Within ML-r²SCAN, the point defect V(Te)^{0} in W3Te2S12 in No. 1 (Te-rich) is found to have a ΔEf of 0.90 eV. A neutral Hg vacancy in HgCdTe2 in Pmn21 (Hg-rich) was studied in ML-r2SCAN+rVV10, where its ΔEf equals 1.42 eV. The point defect V(Sc)^{0} in LiScSeS in No. 156 (Sc-rich) was studied in ML-r2SCAN+rVV10, where its ΔEf equals 8.51 eV. Within ML-r²SCAN, the point defect V(O)^{0} in LiSr3Ir2O9 in No. 63 (O-rich) is found to have a ΔEf of 1.92 eV. The point defect V(S)^{0} in Cu3In3Se2S4 in No. 115 (S-rich) was studied in ML-r²SCAN, where its ΔEf equals 2.26 eV. Within ML-r2SCAN+rVV10, the point defect V(Te)^{0} in K3ScNp2Te6 in No. 12 (Te-rich) is found to have a ΔEf of 4.17 eV. Within ML-r²SCAN, the point defect V(O)^{0} in C12H14AgN7O3 in No. 15 (O-rich) is found to have a ΔEf of 2.06 eV. The point defect V(Nb)^{0} in CrNb2S4 in No. 12 (Nb-rich) was studied in ML-r²SCAN, where its ΔEf equals 3.10 eV.